Output of a DFT surrogate for possibly hypothetical materials (not first-principles results).

Fe2Ti2O7 (Fd-3m), neutral Fe vacancy, Fe-rich; ML-DFT (r2SCAN); formation energy: 5.99 eV
Co5SnZn2Ge2 (P4/mbm), neutral Sn vacancy, Sn-rich; ML-DFT (r2SCAN); formation energy: 1.43 eV
monoclinic C₈H₁₃NO₆ (P2₁), neutral point defect Vac_C, C-rich; ML-DFT (r2SCAN); formation energy: 0.46 eV
Sr2Bi2O2Te3 (C2/m), neutral Bi vacancy, Bi-rich; ML-r2SCAN+rVV10; formation energy: 2.99 eV